Every entry in this file is a machine-learned estimate of what the listed functional would return, not a calculated or measured result. Some random noise has been added.

The short answer is that the ML-estimated HSE06 stepwise interstitial binding energy for interstitial Cl trapped by a vacancy with four Zn on neighbouring lattice sites in Ge (remark: all defects neutral) is about 5.1 eV.
Within ML-estimated HSE06, the neutral-pair binding energy for a pair of adjacent defects in CeO2 comprising Mn at an interstitial site and Fe at a site normally held by Ce comes to 4.2 eV.
Density functional theory with ML-estimated HSE06 puts the neutral-state binding energy for a complex of Au on the Zr sublattice and an interstitial C atom at nearest-neighbour separation in ZrO2 (P21/c) at 2.4 eV.
Applied to a complex of vanadium occupying one Ga site and an empty Sb lattice site at nearest-neighbour separation in zinc-blende GaSb, ML-estimated HSE06 gives the pair binding energy (energy of the isolated neutral defects minus that of the neutral pair) as 1.5 eV.
The ML-estimated HSE06 number for the pair dissociation energy (energy needed to split the neutral pair into isolated neutral defects) of the Pd-on-Si substitution immediately neighbouring interstitial Ta in SiGe, ordered as zinc blende (the real alloy is random) is about 2.2 eV.
Our ML-estimated HSE06 estimate of the pair binding energy for monolayer WS2 with the Te_S substitutional defect sitting right next to one Fe atom in place of a host W atom (remark: all defects neutral) is about 0.77 eV.
ML-estimated r2SCAN puts the segregation energy (best interface site versus semiconductor bulk, negative values favour pile-up) for the Mg_Si substitutional defect at the boundary between Si(110) and a film of Er3Si5 (remark: an idealized interface) at about -2.7 eV.
With exchange and correlation described by ML-estimated HSE06, the binding energy (neutral pair relative to its separate neutral parts, positive if bound) for a pair of adjacent defects in CeO2 (Fm-3m) comprising an interstitial Nb atom and Mo on the Ce sublattice is 1.5 eV.
In the case of the interface between Ag(001) and BeAl2O4(100) (olivine structure) containing S impurities at 3.1e14 cm⁻² (remark: this method failed a lab check: a work of adhesion's change between two substrates), the relaxed separation work (lower of the values for leaving the impurity on the film or on the substrate) from ML-estimated r2SCAN+rVV10 is 1.32 J/m².
As for the Bi-on-Si substitution at the buried interface of ScRh3 (relaxed from COD 2310176)-covered Si(110) (remark: an idealized interface), the dopant segregation energy (best interface site relative to the semiconductor interior, negative if the interface is preferred) with ML-estimated r2SCAN comes out at -1.4 eV.
Our ML-estimated HSE06 estimate of the binding energy for a complex of a substitutional Si atom and the Cu-on-Ge substitution at nearest-neighbour separation in Ge (remark: all defects neutral) is 0.05 eV.
Checked the ML-estimated HSE06 complex binding energy (sum of the two neutral formation energies minus that of the neutral pair) for a defect pair in Si with one Sc atom in place of a host Si atom next to substitutional Mo on the Si site and got 2.57 eV.
